Values estimated by a neural network.

We ran ML-r2SCAN with hybrid band edges on 4H-SiC covered by a-Hf₂Nb₂O₉ (remark: a learned potential made the glass; this method failed a lab check) and found that its electron tunneling barrier is 0.02 eV.

When SiGe covered by a-Nb₀.₇Y₀.₃O₂.₂ is calculated with ML-r2SCAN with hybrid band edges (remark: a learned potential made the glass; this method failed a lab check), the electron tunneling barrier is 0.77 eV.

When Si₃Ge covered by a-Zn₀.₉Ti₀.₁O₁.₁ is calculated with ML-r2SCAN with hybrid band edges (remark: a learned potential made the glass; this method failed a lab check), the electron tunneling barrier is -0.41 eV.

When GaAs covered by a-HfO₂ is calculated with ML-r2SCAN with hybrid band edges, after melting in r2SCAN (remark: this method failed a lab check), the electron tunneling barrier is 2.07 eV.

We ran ML-r2SCAN with hybrid band edges on 4H-SiC covered by a-Zr₀.₉Ti₀.₁O₂ (remark: a learned potential made the glass; this method failed a lab check) and found that its electron tunneling barrier is 0.15 eV.

We ran ML-r2SCAN with hybrid band edges on GaN covered by a-N₀.₆Ga₀.₄O₂.₁ (remark: a learned potential made the glass; this method failed a lab check) and found that its electron tunneling barrier is 2.32 eV.

When 4H-SiC covered by a-Hf₀.₆Al₀.₄N₁.₂ is calculated with ML-r2SCAN with hybrid band edges (remark: a learned potential made the glass; this method failed a lab check), the electron tunneling barrier is -0.22 eV.

We ran ML-r2SCAN with hybrid band edges on monolayer MoTe₂ covered by a-Si₀.₉Ga₀.₁O₁.₆₇N₀.₁₉ (remark: a learned potential made the glass; this method failed a lab check) and found that its electron tunneling barrier is 1.96 eV.

We ran ML-r2SCAN with hybrid band edges on monolayer WS₂ covered by a-LuTaO₄ (remark: a learned potential made the glass; this method failed a lab check) and found that its electron tunneling barrier is 1.65 eV.

When 4H-SiC covered by a-Hf₀.₈Si₀.₂O₂ is calculated with ML-r2SCAN with hybrid band edges (remark: a learned potential made the glass; this method failed a lab check), the electron tunneling barrier is 1.24 eV.

We ran ML-r2SCAN with hybrid band edges on monolayer MoS₂ covered by a-Zr₀.₈Nd₀.₂O₁.₉ (remark: a learned potential made the glass; this method failed a lab check; 4f levels left out) and found that its electron tunneling barrier is 2.45 eV.

We ran ML-r2SCAN with hybrid band edges on amorphous Al0.5Hf0.5O1.27N0.32 on monolayer MoTe2 (remark: a learned potential made the glass; this method failed a lab check) and found that its electron tunneling barrier is 1.54 eV.

We ran ML-r2SCAN with hybrid band edges on monolayer MoS₂ covered by a-Dy₀.₆Si₀.₄O₁.₇ (remark: a learned potential made the glass; this method failed a lab check; 4f levels left out) and found that its electron tunneling barrier is 3.16 eV.

When GaN covered by a-Ge₀.₇Ta₀.₃O₂.₁₅ is calculated with ML-r2SCAN with hybrid band edges (remark: a learned potential made the glass; this method failed a lab check), the electron tunneling barrier is 1.40 eV.

When amorphous Nb1O2.14N0.24 on monolayer MoS2 is calculated with ML-r2SCAN with hybrid band edges (remark: a learned potential made the glass; this method failed a lab check), the electron tunneling barrier is 0.25 eV.

When GaSb covered by a-La₀.₉Lu₀.₁O₀.₉₁N₀.₃₉ is calculated with ML-r2SCAN with hybrid band edges (remark: a learned potential made the glass; this method failed a lab check), the electron tunneling barrier is 1.22 eV.

We ran ML-r2SCAN with hybrid band edges on 4H-SiC covered by a-TbYO₃ (remark: a learned potential made the glass; this method failed a lab check; 4f levels left out) and found that its electron tunneling barrier is -0.19 eV.

When 4H-SiC covered by a-Nb₂Hf₂O₉ is calculated with ML-r2SCAN with hybrid band edges (remark: a learned potential made the glass; this method failed a lab check), the electron tunneling barrier is 0.00 eV.

When GaN covered by a-Sc₀.₈B₀.₂O₁.₅ is calculated with ML-r2SCAN with hybrid band edges (remark: a learned potential made the glass; this method failed a lab check), the electron tunneling barrier is 2.17 eV.

When monolayer MoS₂ covered by a-Al₀.₉Sc₀.₁O₁.₅ is calculated with ML-r2SCAN with hybrid band edges (remark: a learned potential made the glass; this method failed a lab check), the electron tunneling barrier is 2.35 eV.

When amorphous Sc2O3 on InP is calculated with ML-r2SCAN with hybrid band edges (remark: a learned potential made the glass; this method failed a lab check), the electron tunneling barrier is 2.53 eV.

We ran ML-r2SCAN with hybrid band edges on amorphous Nb0.6Sc0.4O2.1 on Si3Ge (remark: a learned potential made the glass; this method failed a lab check) and found that its electron tunneling barrier is 0.64 eV.

We ran ML-r2SCAN with hybrid band edges on monolayer MoS₂ covered by a-SrZrO₃ (remark: a learned potential made the glass; this method failed a lab check) and found that its electron tunneling barrier is 3.44 eV.

When 4H-SiC covered by a-Be₀.₉Si₀.₁O₁.₁ is calculated with ML-r2SCAN with hybrid band edges (remark: a learned potential made the glass; this method failed a lab check), the electron tunneling barrier is 2.18 eV.

When amorphous Lu0.9Zn0.1O1.45 on Ga2AsP is calculated with ML-r2SCAN with hybrid band edges (remark: a learned potential made the glass; this method failed a lab check), the electron tunneling barrier is 1.21 eV.

When GaN covered by a-Al₀.₆Zr₀.₄O₁.₀₃N₀.₄₄ is calculated with ML-r2SCAN with hybrid band edges (remark: a learned potential made the glass; this method failed a lab check), the electron tunneling barrier is 1.33 eV.

We ran ML-r2SCAN with hybrid band edges on GaN covered by a-Ho₂Ti₂O₇ (remark: a learned potential made the glass; this method failed a lab check; 4f levels left out) and found that its electron tunneling barrier is 1.05 eV.

When SiGe covered by a-Ta₀.₈Al₀.₂O₂.₃ is calculated with ML-r2SCAN with hybrid band edges (remark: a learned potential made the glass; this method failed a lab check), the electron tunneling barrier is 1.07 eV.

We ran ML-r2SCAN with hybrid band edges on GaAs covered by a-Mg₀.₅Ti₀.₅O₁.₂₉N₀.₁₄ (remark: a learned potential made the glass; this method failed a lab check) and found that its electron tunneling barrier is 1.07 eV.

We ran ML-r2SCAN with hybrid band edges on GaN covered by a-Be₀.₅Zr₀.₅O₀.₉₁N₀.₃₉ (remark: a learned potential made the glass; this method failed a lab check) and found that its electron tunneling barrier is 1.03 eV.

When Ge covered by a-Ga₂Ti₂O₇ is calculated with ML-r2SCAN with hybrid band edges (remark: a learned potential made the glass; this method failed a lab check), the electron tunneling barrier is 1.39 eV.

When 4H-SiC covered by a-Ti₀.₈Be₀.₂O₁.₈ is calculated with ML-r2SCAN with hybrid band edges (remark: a learned potential made the glass; this method failed a lab check), the electron tunneling barrier is -0.36 eV.